ML-r2SCAN gives Sr4Al3Si8GeSbPd3 (P-4m2) a plasma energy ħω_p of 4.13 eV.

ML-r2SCAN gives ordered Zr0.75Ti0.25Ta2.25Nb0.75O4 (P4/mmm) an unscreened plasma frequency ωp from the r²SCAN functional of 3.18 eV.

ML-r2SCAN gives Ta8CoSi3 (P422) a plasma energy ħω_p of 2.05 eV.

ML-r2SCAN gives Sc3Se2S (Immm) a plasma energy ħω_p of 4.60 eV.

ML-r2SCAN+rVV10 gives SrPt4Bi12 (Im-3) a plasma energy ħω_p of 3.50 eV.

ML-r2SCAN gives Sr2SnPd3Ge4 (P-4m2) a plasma energy ħω_p of 4.43 eV.

ML-r2SCAN predicts that BaScPd2In2 (P-3m1) has a plasma energy ħω_p of 3.83 eV.

ML-r2SCAN predicts that Pd2GeP (Pmc2_1) has a plasma energy ħω_p of 4.53 eV.

ML-r2SCAN gives Yb3YU6Mo18O32 (P1) a plasma energy ħω_p of 0.47 eV.

ML-r2SCAN gives La3W2Zn2Si4 (Immm) a plasma energy ħω_p of 2.40 eV.

ML-r2SCAN predicts that La8In2Al (C2/m) has a plasma energy ħω_p of 2.20 eV.

ML-r2SCAN gives K4Ba24Sr9Zn9Ag2 (P2/m) a plasma energy ħω_p of 1.23 eV.

ML-r2SCAN gives Ti5CaSn2 (P-4m2) a plasma energy ħω_p of 1.84 eV.

ML-r2SCAN gives Ti7W6O30 (P3) a plasma energy ħω_p of 1.02 eV.

ML-r2SCAN+rVV10 gives Sr2CaPd3Sb4 (P-4m2) a plasma energy ħω_p of 3.24 eV.

ML-r2SCAN+rVV10 gives LaCdAgBiAs (I4/mmm) a plasma energy ħω_p of 2.24 eV.

ML-r2SCAN, from the Fermi surface gives Mn3Bi (C2/m) a directionally averaged Drude plasma energy of 2.87 eV.

ML-r2SCAN predicts that LaAu4Si2 (Cmmm) has a plasma energy ħω_p of 5.57 eV.

ML-r2SCAN predicts that Cr3V12Ge (P4/mmm) has a plasma energy ħω_p of 3.21 eV.

ML-r2SCAN predicts that Co5Si3 (Cmmm) has a plasma energy ħω_p of 4.12 eV.

ML-r2SCAN predicts that Ir3Rh2Si3 (Immm) has a plasma energy ħω_p of 4.78 eV.

ML-r2SCAN predicts that Y3Ni2Al7 (R-3m) has a plasma energy ħω_p of 3.85 eV.

ML-r2SCAN predicts that Hf2ScGa8Cu (Imm2) has a plasma energy ħω_p of 4.22 eV.

ML-r2SCAN predicts that La2NiPt3Sb4 (Pmn2_1) has a plasma energy ħω_p of 3.13 eV.

ML-r2SCAN predicts that In3Ca9Si2 (Immm) has a plasma energy ħω_p of 1.91 eV.

ML-r2SCAN+rVV10 gives Zr10Ta2P3Se5 (R3m) a plasma energy ħω_p of 2.38 eV.

ML-r2SCAN predicts that Y2CrPt3Si4 (P-4m2) has a plasma energy ħω_p of 3.27 eV.

ML-r2SCAN predicts that BaHf5P3 (Cmcm) has a plasma energy ħω_p of 2.39 eV.

ML-r2SCAN gives LaHf2 (Cmcm) a plasma energy ħω_p of 3.14 eV.

ML-r2SCAN+rVV10, from the Fermi surface gives Ba3Sb6Ir4Au2 (Cm) a directionally averaged Drude plasma energy of 3.28 eV.

ML-r2SCAN predicts that Sc2AuAl3 (R-3m) has a plasma energy ħω_p of 4.66 eV.

ML-r2SCAN predicts that NiTi4S8 (C2/m) has a plasma energy ħω_p of 1.78 eV.